Sr2BN2F (space group Pnma, orthorhombic), B-on-N antisite defect (B_N) | ML-HSE06 (remark: further charges may be stable) | E(+1/0) - E_VBM 0.78 eV
La5MgCu4 (space group P4/mmm, tetragonal) | ML-r2SCAN | shear modulus μ 19.6 GPa
BiInO2Se (space group P4mm) | ML-HSE06 | ε∞ 6.86
ScTa–a-ZrO2 interface | ML-r2SCAN (remark: a learned potential made the glass) | work of separation W_sep without relaxation 4.51 J/m^2
Ag2BiGaS4 (space group Pmn21, orthorhombic), (210) facet | ML-r2SCAN | E_surf 0.28 J/m^2
Sr0.5Pb0.5Zr0.25Ti0.75O3–PbZrxSn1−xO3 (x = 0.75) heterointerface, strained to SrTiO3 (001) | an ML model of a dielectric-dependent hybrid + SOC (remark: this method failed a lab check) | conduction band step from the first layer to the second layer 0.31 eV
hexagonal NbAu2 (10-10)/λ-LaBO3 (011) interface | ML-r2SCAN+rVV10 with HSE06 band edges (remark: this method failed a lab check) | Schottky barrier to the conduction band 1.76 eV
a-Si20.9Hf15.7O43.7N19.7 | ML-r2SCAN with HSE06's shift (remark: a learned potential made the glass; this method failed a lab check) | predicted Tauc bandgap Eg 4.32 eV
Sb2Pd3Rh (space group P4/nmm, tetragonal) | ML-r2SCAN | electron-phonon resistivity at 300 K 31.7 micro-ohm cm
CaGeVO4 (space group Pnma, orthorhombic) | ML-r2SCAN+U | shear modulus μ 53 GPa
Bi(HSeO3)(SeO3) (space group Cmc21) | ML-r2SCAN and r2SCAN+rVV10 | static dielectric constant 12.2
a-Sm0.8Pr0.2O1.5/4H-SiC interface | ML-r2SCAN with hybrid band edges (remark: a learned potential made the glass; this method failed a lab check; 4f levels left out) | conduction band step from the semiconductor to the insulator -0.33 eV
CsZnH3 (space group C2/c, monoclinic) | ML-r2SCAN | high-frequency dielectric constant ε∞ (r2SCAN) 2.95
NbN (001)/Pd (111) interface | ML-r2SCAN+rVV10 (remark: this method failed a lab check) | interfacial cleavage energy 3.08 J/m^2
stannite Ag2ZnSnS4 (001)/cubic ZnS (110) heterojunction | ML-r2SCAN+rVV10 with HSE06 band edges | valence band step from the substrate to the film 1.37 eV
InAl2N3 (space group Cmc21), interstitial Al | ML-r2SCAN with HSE06 band edges (remark: further charges may be stable) | E(+1/0) - E_VBM 3.36 eV
1L-GaSe/Zr (0001) interface | ML-r2SCAN+rVV10 with HSE06 band edges (remark: this method failed a lab check) | Schottky barrier to the conduction band 1.60 eV
W, isolated S impurity | ML-r2SCAN | enthalpy of solution from the pure element 2.77 eV
AlxGa1−xSb (x = 0.5625)–AlxGa1−xSb (x = 0.25) heterointerface, strained to InP (001) | ML-HSE06 + SOC (remark: this method failed a lab check) | conduction band step from the first layer to the second layer 0.03 eV
Sr2Ag2NpS5 (space group C2/m, monoclinic) | ML-r2SCAN and r2SCAN+rVV10 | static dielectric constant 15.4
a-Hf26.7Y11.9Sr3.8O23.1N34.6 | ML-r2SCAN with HSE06's shift (remark: a learned potential made the glass; this method failed a lab check) | predicted Tauc bandgap Eg 3.06 eV
a-B0.6Hf0.4O1.7/InGaAs2 interface | ML-r2SCAN with hybrid band edges, after melting in r2SCAN (remark: this method failed a lab check) | conduction band step from the semiconductor to the insulator 3.76 eV
KErLu2Se2O12 (space group P-1, triclinic) | ML-r2SCAN | mh* 8.9 m0
CaCu7Zn5 (space group Imm2, orthorhombic) | ML-r2SCAN | predicted energy gap 0.00 eV
Sr3Al3Ge2SbO14 (space group P321, trigonal), W on the Sb site (W_Sb) | ML-HSE06 (remark: further charges may be stable) | E(+1/0) - E_VBM 3.98 eV
InxGa1−xP (x = 0.4375)–In0.0625Al0.9375As0.5625Sb0.4375 heterointerface, strained to GaSb (001) | ML-HSE06 + SOC (remark: this method failed a lab check) | conduction band step from the first layer to the second layer 0.58 eV
PdLa2Hg (space group P4mm, tetragonal) | ML-r2SCAN | shear modulus μ 18.3 GPa
KScMo2O8 (space group Pbcn, orthorhombic) | ML-r2SCAN | static dielectric constant 9.1
Al3Sc(111) on TiC(001) (rock salt structure) | ML-r2SCAN+rVV10 (remark: this method failed a lab check) | interfacial cleavage energy 2.28 J/m^2
Sn(100) on NaCl(001) (rock salt structure) | ML-r2SCAN+rVV10 (remark: this method failed a lab check) | interfacial cleavage energy 0.25 J/m^2
Y2Zr3Fe2 (space group Cmmm, orthorhombic) | ML-r2SCAN | plasma frequency 2.59 eV
1L-ZrSe3/Ir (100) interface | ML-r2SCAN+rVV10 | ideal work of separation (unrelaxed) 2.51 J/m^2